* Ti6AlBi in P-6m2, (0001) surface: ML-DFT (r2SCAN) surface energy γ 1.54 J m⁻²
* GaAs in F-43m, As migration by the vacancy mechanism, charge: -3, path: the easiest: ML-r2SCAN on a learned potential's paths diffusion barrier 1.89 eV
* Sr12Ga3WSe3N11 in R3m: ML-DFT (r2SCAN) valence-band hole effective mass 5.8 mₑ
* Hf4CN3 in #156, (01-13) face: ML-DFT (r2SCAN) ΔE_ads(NH3) at the r²SCAN level -1.24 eV